# Estimates from a network trained on simulations for possibly hypothetical materials

When cubic barium fluoride (110) on cubic copper niobium selenide (110) is calculated with ML-r²SCAN+rVV10, the smallest cross-interface atomic separation is 1.90 angstrom. We ran ML-r2SCAN meta-GGA on YCuAgPdAu4 (space group P-4, No. 81) and found that its reflectivity at the dip wavelength is 48.2 %. When UPbF6 (space group P-1, No. 2) is calculated with ML-r2SCAN meta-GGA, the theoretical density is 6.76 g/cc. We ran ML-r2SCAN meta-GGA on HfCr2 (space group P4_2/mnm, No. 136) and found that its interband imaginary permittivity ε″ at 3 eV is 19.2. When Mg3InGa2As3Se3 (space group Cmcm, No. 63) (at T = 300 K) is calculated with ML-r²SCAN+rVV10, the κ_lat (c axis) is 3.22 W/(m K). When Ni5Cu4 (space group P-3m1, No. 164) is calculated with ML-r2SCAN meta-GGA, the R(450 nm) is 59.7 %. When BaSO3 (space group Pnma, No. 62) is calculated with ML-r²SCAN shifted to the HSE06 gap, the E_onset (direct absorption, α = 10/μm) is 6.44 eV. We ran ML-r2SCAN meta-GGA on Rb3Lu(PO4)2 (space group Pm, No. 6) and found that its band gap pressure coefficient is 110 meV/GPa.